K4Sn2GeSi (#82)
functional: ML-r²SCAN
E_f: -0.2 eV/atom